Machine-learning estimates, not calculations

alpha-BeO, Hf_Be-Cr_i complex; surrogate HSE06; binding energy, neutral complex from neutral partners: 2.28 eV
zinc-blende GaAs, nearest-neighbor pair of Sc at a Ga site and Sc replacing a Ga atom; ML-HSE06; energy gain upon Sc_Ga(0) + Sc_Ga(0) → Sc_Ga–Sc_Ga(0): 0 eV
germanium, complex of In at a Ge site and Te in place of one Ge atom; estimated HSE06; binding energy (positive if they attract) (Fermi level at the conduction band's bottom): 0.89 eV
α-Al2O3 (R-3c), interstitial manganese beside titanium on the aluminum site; estimated HSE06; binding energy evaluated at the valence band's top: -1.63 eV
silicon, nearest-neighbor pair of Pd in place of one Si atom and a Pd atom occupying a Si site; ML-estimated HSE06; pair binding energy at total charge +1: 1.19 eV
bixbyite Sc2O3, nearest-neighbor pair of a Mn atom occupying a Sc site and a Cu_Sc substitution; estimated HSE06; binding energy of the neutral pair: 1 eV
crystalline InGaZnO4, with Ga and Zn ordered in rows, P on In's site next to Sc on Zn's site; surrogate HSE06; neutral binding energy: 0.3 eV
h-BN, nearest-neighbor pair of a F_i interstitial and a La atom occupying a B site; ML-predicted HSE06; binding energy with the Fermi level at the valence band's top: 1.58 eV
monoclinic HfO2, Mg atom occupying a Hf site next to Si at an O site; ML-HSE06; energy lowering upon pairing, Mg_Hf(-2) + Si_O(+2) → Mg_Hf–Si_O(0): 2.44 eV
zinc-blende GaP (F-43m), Mg-on-Ga substitution directly beside a single Ag atom replacing Ga; surrogate HSE06; binding energy, neutral complex from neutral partners: 0.26 eV
wurtzite AlN, Fe_Al substitutional defect directly beside a single Fe atom replacing Al; ML-estimated HSE06; binding energy (positive if they attract) (Fe_Al(0) + Fe_Al(0) → Fe_Al–Fe_Al(0)): 0.2 eV
2H-WSe2 (P63/mmc), Na occupying one W site adjacent to P at a site normally held by Se; ML-estimated HSE06; pair binding energy at total charge -1: 0.64 eV
2H-MoS2 (P63/mmc), Nb_Mo-V_S complex; surrogate HSE06; binding energy (positive if they attract) (between neutral defects): 0.06 eV
rutile GeO2, C_O substitution next to substitutional Na on the Ge sublattice; ML-estimated HSE06; binding energy of the complex formed via C_O(+4) + Na_Ge(-2) → C_O–Na_Ge(+2): 5.82 eV
ZnTe (F-43m), Hf on Zn's site next to interstitial Cl; ML-predicted HSE06; fixed-charge binding energy for Hf_Zn(+2) + Cl_i(-1) → Hf_Zn–Cl_i(+1): 0.88 eV
zinc-blende SiGe (F-43m), extra, interstitial C atom next to a Li interstitial, an ordered alloy; ML-estimated HSE06; binding energy for all-neutral constituents: 1.21 eV
CuAu-type InGaAs2, Sc atom occupying a Ga site beside a Cu_Ga substitution, an ordered alloy; ML-HSE06; binding energy (positive if they attract) (Cu_Ga(0) + Sc_Ga(0) → Cu_Ga–Sc_Ga(0)): 0.04 eV
wurtzite ZnO, Zn interstitial and B substituting for Zn side by side; surrogate HSE06; binding energy (positive if they attract) (Fermi level at mid-gap): -0.15 eV
quartz (SiO2) (P3221), Se substituting for O next to the V_Si defect; estimated HSE06; pair binding energy at total charge +2: 10.34 eV
HfZrO4 (Pc), complex of Ba replacing a Hf atom and Fe replacing a Hf atom, an ordered alloy; ML-estimated HSE06; binding energy for all-neutral constituents: 1.01 eV
monoclinic ZrO2, Ba_Zr-Si_O pair; estimated HSE06; complex binding energy, Ba_Zr(0) + Si_O(+6) → Ba_Zr–Si_O(+6): 2.08 eV
anatase (TiO2), P on the Ti sublattice paired with H at an interstitial site at nearest-neighbour distance; surrogate HSE06; reaction energy gain for P_Ti(-1) + H_i(+1) → P_Ti–H_i(0): 0.61 eV
rutile SnO2 (P42/mnm), first-neighbour pair formed by a single Cd atom replacing Sn and In occupying one Sn site; surrogate HSE06; equilibrium binding energy at the valence band's top: 0.45 eV
wurtzite GaN, complex of a Cd atom occupying a Ga site and Zn substituting for Ga; ML-estimated HSE06; pair binding energy for a Fermi level at the valence band's top: 0.43 eV